# Surrogate-model predictions for real and hypothetical materials (not first-principles results)

Calculations on AgPd₃Ca₂Ge₄ (No. 115) with ML-DFT-r2SCAN yield an intrinsic resistivity at 300 K of 25.0 micro-ohm cm. With ML-DFT-PBEsol, we obtain for Co₂B₃ (No. 194) an intrinsic resistivity at 300 K of 10.7 micro-ohm cm.